Estimates, from a fitted model

For each compound: ML-estimated bulk modulus [GPa]; ML-estimated enthalpy of formation [eV/atom]; ML-estimated volume per atom [Å³/atom]
NaGe2Al5O12 149, -2.94, 10.9
LaCo5P3 164, -0.79, 13.4
K2Fe2BBr3Cl6 16.4, -1.40, 26
EuMn3S4 51, -1.36, 21
In3SI 25.0, -0.42, 30
Fe0.26La1.74O3 131, -3.49, 15.7
SrMgVP8 60, -0.58, 19.0
K6ScSb3 17.6, -0.63, 38
Sn2Mo3N 186, -0.16, 15.6
Rb3SnBr5 11.4, -1.60, 39
Al2Si2GeO8 77, -2.98, 13.6
LiAl1.7Fe0.3O4 125, -2.91, 10.3
Na2Ce(NO4)2 35.3, -1.59, 13.0